Surrogate-model predictions

formula & functional & remark & W_sep [J/m2] \\
\hline
TiAlN2(001) [rock salt (100)]/BaCu2O2(001) interface & estimated r2SCAN+rVV10 & this method failed a lab check: work of separation & 1.86 \\
Fd-3m HfMo2(111) on P-421m BaTe3(101) & estimated r2SCAN+rVV10 & this method failed a lab check: work of separation & 3.03 \\
Pnma ZrPtGe(100) on P63/mmc Ru(10-10) & estimated r2SCAN+rVV10 & - & 4.69 \\
P6/mmm ScB2(0001) on Pnma MoO3(100) & estimated r2SCAN+rVV10 & this method failed a lab check: work of separation & 5.11 \\